These calculated values have been blurred a little, so none is exact

approximate HSE06 run on baddeleyite-type HfO2, Zr occupying one Hf site next to the Hf monovacancy (remark: Zr_Hf–v_Hf(-4) may not be converged; v_Hf(-4) may not be converged) finished: defect-pair binding energy for Zr_Hf(0) + v_Hf(-4) → Zr_Hf–v_Hf(-4) = 0.15 eV
approximate HSE06 run on hexagonal La2O3 [P-3m1], Al-on-La substitution directly beside O at an interstitial site finished: binding energy (positive if they attract) (between neutral defects) = 0.22 eV
approximate HSE06 run on cubic Sc2O3 [Ia-3], Zr on Sc's site next to a vacancy of Sc (remark: the host may rearrange around Zr_Sc–v_Sc(+2); the host may rearrange around v_Sc(+2); a lower state of v_Sc(+2) may be missing) finished: binding energy for E_F pinned at the host's own trapped hole's level = -0.01 eV
approximate HSE06 run on wurtzite ZnO [P63mc], Ag on Zn's site next to S on O's site finished: binding energy in the neutral charge state = 0.57 eV
approximate HSE06 run on rhombohedral LaAlO3 [R-3c], H_i defect and a single Mg atom replacing Al side by side finished: charge-conserving binding energy for Mg_Al(-1) + H_i(+1) → Mg_Al–H_i(0) = 0.57 eV
approximate HSE06 run on wurtzite GaN, complex of C substituting for N and a Ga interstitial finished: neutral complex dissociation energy = 3.7 eV
approximate HSE06 run on beta-Ga2O3, C on O's site next to Ti on Ga's site finished: association energy for C_O(0) + Ti_Ga(+1) → C_O–Ti_Ga(+1) = -0.14 eV
approximate HSE06 run on zinc-blende GaAs [F-43m], S_As-S_As complex finished: binding energy (positive if they attract) (Fermi level at the valence band's top) = -0.06 eV
approximate HSE06 run on Hf0.5Zr0.5O2 in hafnia's polar orthorhombic form, with Hf and Zr in alternate (001) planes, hafnium vacancy beside silicon at a hafnium site (remark: the host may rearrange around Si_Hf–v_Hf(0); v_Hf(0) can rearrange into a lower defect; the host may rearrange around v_Hf(0); v_Hf can rearrange into a lower defect) finished: binding energy for all-neutral constituents = 1.18 eV
approximate HSE06 run on zinc-blende GaSb [F-43m], Zn on Ga's site next to interstitial H finished: binding energy (Fermi level at mid-gap) = 1.15 eV
approximate HSE06 run on bixbyite In2O3 [Ia-3], one Sn atom in place of a host In atom adjacent to N substituting for O finished: association energy for N_O(+1) + Sn_In(+1) → N_O–Sn_In(+2) = 0.08 eV
approximate HSE06 run on alpha-quartz SiO2, complex of substitutional Hf on the Si sublattice and a V_Si vacancy (remark: Hf_Si–v_Si(-4) can rearrange into a lower defect; Hf_Si–v_Si(-4) has rearranged away from the named sites; Hf_Si–v_Si(-4) may not be converged; Hf_Si–v_Si can rearrange into a lower defect; v_Si(-4) may not be converged) finished: defect-pair binding energy for Hf_Si(0) + v_Si(-4) → Hf_Si–v_Si(-4) = 1.3 eV
approximate HSE06 run on rock-salt MgO, V_Mg-V_Mg complex finished: binding energy (positive if they attract) (v_Mg(-2) + v_Mg(-1) → v_Mg–v_Mg(-3)) = -0.63 eV
approximate HSE06 run on crystalline InGaZnO4, with Ga and Zn ordered in rows, F interstitial paired with a F_i interstitial (remark: F_i can rearrange into a lower defect) finished: binding energy associated with F_i(-1) + F_i(-1) → F_i–F_i(-2) = 0.45 eV
approximate HSE06 run on diamond, As_C-Ge_C pair finished: binding energy (positive if they attract) (As_C(+1) + Ge_C(0) → As_C–Ge_C(+1)) = -2.02 eV
approximate HSE06 run on monoclinic ZrO2 [P21/c], Ca substituting for Zr as a nearest neighbour of the Mg-on-Zr substitution (remark: the host may rearrange around Ca_Zr–Mg_Zr(0); the host may rearrange around Ca_Zr(0)) finished: binding energy (attraction positive) for Ca_Zr(0) + Mg_Zr(0) → Ca_Zr–Mg_Zr(0) = 1.09 eV